Rough figures, taken from calculations and perturbed at random.

Q: What is the approximate r2SCAN (Ansatz, relaxing) segregation energy normalized by the number of defects for a Σ13(510) grain boundary in Mo with S in hole 1 and O in hole 2, in a 2-fold cell? A: about -2.6 eV.
For a Σ13(510) grain boundary in Mo with S for its roomy atom, the segregation energy normalized by the number of defects expected from approximate r2SCAN (Ansatz, on a learned potential's structure, mesh ang: 32) is -1.0 eV.
The approximate HSE06 (Ansatz, on a learned potential's structure, mesh ang: 32) functional places the segregation energy normalized by the number of defects for a Σ5(210) grain boundary in Cu with S in hole 1 at about -1.03 eV.
For a Σ7 twist (111) grain boundary in Cu with its roomy atom taken out, in a 2-fold cell, we find the approximate r²SCAN segregation energy normalized by the number of defects to be about -0.46 eV.
With the approximate r2SCAN (Ansatz, relaxing) functional, the segregation energy normalized by the number of defects for a Σ3(112) grain boundary in Mo with O in hole 1 and O in hole 2 and S for its tight atom, in a 2-fold cell works out to -1.3 eV.
This section concerns a Σ5(210) grain boundary in Rh with S in hole 1, whose segregation energy normalized by the number of defects in approximate r2SCAN (VASP, on a learned potential's structure, cutoff ev: 450, mesh ang: 32, semicore: True) is about -2.1 eV.
The approximate r²SCAN number for the segregation energy normalized by the number of defects of the O-decorated (11$\bar{2}$1) grain boundary of Ru (interstitial site no. 1) is -1.13 eV.
The approximate r2SCAN (Ansatz, on a learned potential's structure, coarse mesh) value of the segregation energy normalized by the number of defects for a (10$\bar{1}$4) ruthenium grain boundary with the atoms at its large-volume site and its small-volume site removed is -1.4 eV.
For the S-doped Ir Σ13(320) boundary (dopant on the loose substitutional site), approximate r²SCAN gives the segregation energy normalized by the number of defects as -2.5 eV.
Based on approximate r²SCAN, the segregation energy normalized by the number of defects for a Σ27(552) Mo GB with S_Mo at the small-volume site is estimated at about -2.9 eV.
The table lists the approximate r²SCAN segregation energy normalized by the number of defects for the Mo Σ3(111) GB with two S interstitials (sites 1 and 3) as about -2.0 eV.
We report the approximate r2SCAN (Ansatz, on a learned potential's structure, grain ang: 16, mesh ang: 32, relaxed ang: 10) segregation energy normalized by the number of defects for a Σ13(510) grain boundary in Mo with C in hole 1 as -2.1 eV.
Evaluating the segregation energy normalized by the number of defects for a (10-15) grain boundary in Ru, second form, with O in hole 2 with approximate LDA (VASP, on a learned potential's structure) gives about -2.6 eV.
